Values estimated by a neural network for possibly hypothetical materials (not first-principles results).

P63mc CdSe(10-10) on I-4 InPS4(100) | ML-r²SCAN+rVV10 with HSE06 band edges | ΔE<sub>v</sub> (film relative to the substrate): 0.99 eV
rhombohedral bismuth ferrite (11-20) covered by cubic lanthanum oxide (110) | ML-r²SCAN+rVV10 with HSE06 band edges | ΔE<sub>v</sub> (film relative to the substrate): -0.38 eV
orthorhombic zinc monoarsenide (001) covered by tetragonal silver aluminum telluride (101) | ML-r²SCAN+rVV10 with HSE06 band edges | ΔE<sub>v</sub> (film relative to the substrate): -0.47 eV
Fm-3m LiBr(110) on R-3c LaAlO3(10-14) | ML-r²SCAN+rVV10 with HSE06 band edges | ΔE<sub>v</sub> (film relative to the substrate): 0.44 eV
P21/c La2SiO5(010) on Pmc21 AlGaN2(010) [wurtzite (10-10)], fit 2 | ML-r²SCAN+rVV10 with HSE06 band edges | ΔE<sub>v</sub> (film relative to the substrate): -1.06 eV
orthorhombic dicalcium silicide (011) covered by trigonal tellurium(10-10) | ML-r²SCAN+rVV10 with HSE06 band edges | ΔE<sub>v</sub> (film relative to the substrate): -0.13 eV
cubic boron arsenide (110) covered by monoclinic zirconium trisulfide (001) | ML-r²SCAN+rVV10 with HSE06 band edges | ΔE<sub>v</sub> (film relative to the substrate): -1.16 eV
hexagonal gallium(II) sulfide (0001) covered by orthorhombic Ca<sub>3</sub>SiO(110) | ML-r²SCAN+rVV10 with HSE06 band edges | ΔE<sub>v</sub> (film relative to the substrate): 2.08 eV
trigonal SrMg<sub>2</sub>N<sub>2</sub>(10-11) covered by tetragonal strontium molybdate (112) | ML-r²SCAN+rVV10 with HSE06 band edges | ΔE<sub>v</sub> (film relative to the substrate): -3.92 eV
Fd-3m CoAl2O4(100) on P4/nmm BiOBr(001) | ML-r²SCAN+rVV10 with HSE06 band edges | ΔE<sub>v</sub> (film relative to the substrate): 0.67 eV
trigonal BaMg<sub>2</sub>As<sub>2</sub>(0001) covered by orthorhombic Bi<sub>2</sub>Al<sub>4</sub>O<sub>9</sub>(010) | ML-r²SCAN+rVV10 with HSE06 band edges | ΔE<sub>v</sub> (film relative to the substrate): -2.73 eV
tetragonal K<sub>2</sub>HgO<sub>2</sub>(001) covered by cubic zinc selenide (100), lattice match 2 | ML-r²SCAN+rVV10 with HSE06 band edges | ΔE<sub>v</sub> (film relative to the substrate): 1.39 eV
I-42m Cu2WS4(001) on P3121 Te(10-10) | ML-r²SCAN+rVV10 with HSE06 band edges | ΔE<sub>v</sub> (film relative to the substrate): -1.61 eV
orthorhombic rhodium(III) oxide (100) covered by tetragonal CuBS<sub>2</sub>(110) | ML-r²SCAN+rVV10 with HSE06 band edges | ΔE<sub>v</sub> (film relative to the substrate): 0.21 eV
monoclinic AlGa<sub>3</sub>N<sub>4</sub>(010) [wurtzite (11-20)] covered by cubic ceria(110) | ML-r²SCAN+rVV10 with HSE06 band edges | ΔE<sub>v</sub> (film relative to the substrate): -1.50 eV
tetragonal silver gallium sulfide (101) covered by tetragonal cadmium germanium arsenide (101) | ML-r²SCAN+rVV10 with HSE06 band edges | ΔE<sub>v</sub> (film relative to the substrate): 1.01 eV